Estimates, from a fitted model

For each compound: ML-estimated formation enthalpy [eV/atom]; ML-estimated hardness [GPa]; ML-estimated elastic modulus E [GPa]; ML-estimated shear modulus μ [GPa]; ML-estimated temperature of fusion [K]
Mn3NbGa2Co4: -0.28 7.4 199 76 1527
ReAs2 (Pa-3): -0.16 9.6 251 100 1676
AlKBr₄: -1.67 0.461 12.7 5.0 545
Ga₃Sm: -0.58 2.44 103 40 1301
Y₀.₉₅Gd₀.₀₅O₁.₄H₀.₂: -3.63 8.6 174 68 2292
Sn₀.₃₉₈₂Ge₀.₅₉₇₄Te: -0.26 0.96 38.5 15 789
Mo₃Gd: 0.03 4.48 172 65 1987
RhPt₅Ni₄: -0.08 1.89 225 80 1699